| compound | symmetry | functional | result |
|---|---|---|---|
| Ag6AuBi intermetallic | No. 123 | ML-r²SCAN | plasma frequency 6.07 eV |
| Zr6PtGa | P4/mmm | ML-r²SCAN | plasma frequency 3.40 eV |
| LaMg2PtGe (lanthanum magnesium platinum germanide) | No. 107 | ML-r²SCAN | plasma frequency 4.29 eV |
| Sr5CoRh intermetallic | No. 11 | ML-r²SCAN | plasma frequency 1.50 eV |
| Ba9Te5Rh3Se10 | No. 187 | ML-r²SCAN | plasma frequency 1.48 eV |
| PdSe2Zn4 | No. 65 | ML-r²SCAN | plasma frequency 2.93 eV |
| Mn4GeC2Bi | P-6m2 | ML-r²SCAN | plasma frequency 3.22 eV |
| Y2Pt3InGa4 | P-4m2 | ML-r²SCAN | plasma frequency 4.98 eV |
| Sc9Cu16Si8Ge3 | No. 123 | ML-r²SCAN | plasma frequency 2.89 eV |
| Th3MoBr3 (thorium molybdenum bromide) | No. 11 | ML-r2SCAN+rVV10 | plasma frequency 1.45 eV |
| Ru2AgZn9 | P4/mmm | ML-r²SCAN | plasma frequency 4.36 eV |
| MgScV3InAg3 | No. 6 | ML-r²SCAN | plasma frequency 2.24 eV |
| LaSi2GaGe | No. 129 | ML-r²SCAN | plasma frequency 5.16 eV |
| La3In2Te6 (lanthanum indium telluride) | No. 12 | ML-r2SCAN+rVV10 | plasma frequency 1.81 eV |
| AlV6CoSn2B6 | No. 200 | ML-r2SCAN, from the Fermi surface | mean plasma frequency 2.21 eV |
| Au3TiSe (gold titanium selenide) | No. 160 | ML-r2SCAN+rVV10 | plasma frequency 2.94 eV |
| Ta4Nb5Rh2 intermetallic | No. 2 | ML-r²SCAN | plasma frequency 4.04 eV |
| Ba7Ca3TaNiPt2 | P63/mmc | ML-r²SCAN | plasma frequency 1.54 eV |
| V2CTe2 | No. 164 | ML-r2SCAN+rVV10 | plasma frequency 2.33 eV |
| Ni4IrBe3 intermetallic | No. 51 | ML-r²SCAN | plasma frequency 3.75 eV |
| ScMgSi2 (scandium magnesium silicide) | No. 141 | ML-r²SCAN | plasma frequency 3.42 eV |
| LuTi30C31 (lutetium titanium carbide) | No. 148 | ML-r²SCAN | plasma frequency 3.23 eV |
| ScTiAl6 | P4/mmm | ML-r2SCAN, from the Fermi surface | mean plasma frequency 4.73 eV |
| BaCuIn2 intermetallic | No. 63 | ML-r²SCAN | r2SCAN plasma frequency 3.89 eV |